# Approximate values from a learned model for known or invented materials (not calculations)

ML-r2SCAN+rVV10 run on CoPdSn6 (C2/m, no. 12) finished: ρ = 7.8 g/cm^3
ML-r2SCAN meta-GGA run on GaNi4Zn3 (Cmmm, no. 65) finished: ρ = 9.0 g/cm^3
ML-r2SCAN+rVV10 run on SnMn2O8 (P-3m1) finished: ρ = 3.8 g/cm^3
ML-r2SCAN meta-GGA run on CsBi3O4I2 (Amm2) finished: ρ = 6.8 g/cm^3